{"formula": "Ga₂Rh₄ScLa", "sg": "C2/m", "xc": "ML-r2SCAN meta-GGA", "B0 [GPa]": 132}
{"formula": "Ta₁₁MoSi₂₄", "sg": "P6₃/mmc", "xc": "ML-r2SCAN meta-GGA", "E_f [eV atom⁻¹]": -0.44}
{"formula": "I4/mmm In(110) on Pm-3m MgAg(100)", "xc": "ML-r2SCAN+rVV10", "remark": "this method failed a lab check", "work of separation [J m⁻²]": 1.64}
{"formula": "Au₆PtMg₂", "sg": "C2/m", "xc": "ML-r2SCAN meta-GGA", "E_f [eV atom⁻¹]": -0.37}
{"formula": "SbAs", "sg": "Pbam", "xc": "ML-r2SCAN meta-GGA", "intrinsic resistivity at 300 K [μΩ·cm]": 48}
{"formula": "LaSm3", "sg": "P63/mmc", "xc": "ML-r2SCAN meta-GGA", "remark": "4f levels left out", "predicted VBM–CBM gap [eV]": 0.00}
{"formula": "Ti₃Rh₅ deposited on SiGe(100)", "xc": "ML-r2SCAN meta-GGA", "interfacial energy γ [J m⁻²]": 0.27}
{"formula": "CaCl₂(010)/SnO(001)", "xc": "ML-r2SCAN+rVV10 with HSE06 band edges", "band offset VBM(CaCl₂) − VBM(SnO) [eV]": -4.16}
{"formula": "AlTa₄N₅(001) slab", "sg": "I4/m", "xc": "ML-r2SCAN meta-GGA", "work function φ [eV]": 2.95}
{"formula": "K solute in Rh at 800 K", "xc": "ML-r2SCAN meta-GGA", "grain-boundary segregation free energy ΔG_seg [eV]": -1.70}
{"formula": "R-3 MgPdF6(11-20) on Aem2 Bi2TeO5(100)", "xc": "ML-r2SCAN+rVV10", "remark": "this method failed a lab check", "work of separation [J m⁻²]": 0.50}
{"formula": "Cu₃Al(100)/In₄Sn₃O₁₂(001) Schottky contact", "xc": "ML-r2SCAN+rVV10 with HSE06 band edges", "remark": "this method failed a lab check", "φBn [eV]": -0.48}
{"formula": "AlSr₂BaO₄F", "sg": "I4/mcm", "case": "Al-site Mg (Mg_Al)", "xc": "ML-HSE06 hybrid DFT", "remark": "further charges may be stable", "(0/-) defect level above the top of the valence band [eV]": 0.84}
{"formula": "crystalline MoTaN₂/ZrO₂ stack, with 2 O/nm² at the interface", "xc": "ML-r2SCAN meta-GGA", "remark": "a learned potential made the glass; this method failed a lab check", "WF_eff [eV]": 3.98}
{"formula": "Ta₂O₁₁Se₂", "sg": "C2/c", "case": "Ta-site W (W_Ta)", "xc": "ML-r2SCAN with HSE06 band edges", "remark": "further charges may be stable", "(0/-) defect level above the top of the valence band [eV]": 3.96}
{"formula": "Bi₄Sc₃N₃O₁₈", "sg": "C2/m", "case": "temp. 300 K", "xc": "ML-r2SCAN meta-GGA", "phonon thermal conductivity of the isotopically pure crystal [W/m-K]": 1.36}
{"formula": "Y₇W₂₄Ir", "sg": "Fm3̄m", "xc": "ML-r2SCAN meta-GGA", "rigidity modulus [GPa]": 95}
{"formula": "Rb₂S₂O₆·2H₂O", "sg": "Pnma", "xc": "ML-r2SCAN meta-GGA", "predicted VBM–CBM gap [eV]": 6.10}
{"formula": "La₃AsSe₃", "sg": "P2₁3", "xc": "ML-r2SCAN meta-GGA", "predicted VBM–CBM gap [eV]": 1.47}
{"formula": "ZnSnSc₂(211) slab", "sg": "P4/mmm", "xc": "ML-r2SCAN+rVV10", "work function φ [eV]": 3.69}
{"formula": "MgAs₂O₄", "sg": "P4₂/mbc", "xc": "ML-HSE06 hybrid DFT", "ε∞": 3.47}
{"formula": "a-WO₃-HfO₂ (33 mol% HfO₂, balance WO₃)", "xc": "ML-r2SCAN+rVV10", "remark": "a learned potential made the glass", "E_form [eV atom⁻¹]": -2.65}
{"formula": "CaW/SiO₂ stack", "xc": "ML-r2SCAN meta-GGA", "remark": "a learned potential made the glass", "work of separation W_sep without relaxation [J m⁻²]": 2.63}
{"formula": "MnCd₅Br₁₂", "sg": "C2/m", "xc": "ML-r2SCAN+U+rVV10", "me* [m_0]": 0.33}
{"formula": "Pb(111)/CaTiO₃(001) (orthorhombic perovskite structure) interface", "xc": "ML-r2SCAN+rVV10 with HSE06 band edges", "φBn [eV]": 0.29}
{"formula": "NiAl(110)/tetragonal PbTiO₃(100) Schottky contact", "xc": "ML-r2SCAN+rVV10 with HSE06 band edges", "remark": "this method failed a lab check", "φBn [eV]": 0.39}
{"formula": "MoN deposited on 4H-SiC(0001̄)", "xc": "ML-r2SCAN with HSE06 band edges", "remark": "this method failed a lab check", "φBn [eV]": 1.56}
{"formula": "a-Si₀.₈₇Ca₀.₁₃O₀.₀₉N₁.₁₉", "xc": "ML-r2SCAN+rVV10", "remark": "a learned potential made the glass", "mass density [g/cm³]": 2.98}
{"formula": "TiHf7S16", "sg": "P-6m2", "xc": "ML-HSE06+D3", "predicted VBM–CBM gap [eV]": 1.17}
{"formula": "ZnCd₇Te₈", "sg": "F4̄3m", "case": "Te-site P (P_Te), Δμ at the growth limit of lowest defect ΔHf", "xc": "ML-r2SCAN+rVV10 with HSE06 band edges", "remark": "further charges may be stable", "formation energy (EF = Eg/2) [eV]": 0.50}
{"formula": "VNiLiO₄(011) slab", "sg": "Cmcm", "xc": "ML-r2SCAN meta-GGA", "surface energy [J m⁻²]": 0.86}
{"formula": "ErYSe2", "sg": "Cmc21", "xc": "ML-r2SCAN meta-GGA", "plasma energy ħω_p (r2SCAN) [eV]": 2.61}